Surrogate-model predictions (not simulated directly)

LiAl3B8 (No. 191) was studied in ML-r2SCAN meta-GGA, where its E_f equals -0.10 eV per atom.
BaMg6Si2As2 (No. 5) was studied in ML-r2SCAN meta-GGA, where its hole effective mass mp* equals 0.53 m_0.
Within ML-r2SCAN meta-GGA, a neutral K vacancy in K3Sb (P63/mmc) (K-rich) is found to have a ΔEf of 1.19 eV.
Within ML-r2SCAN+rVV10, amorphous Si48Ca47Ba5 oxynitride with 50% N (remark: a learned potential made the glass) is found to have a modulus of elasticity of 102 GPa.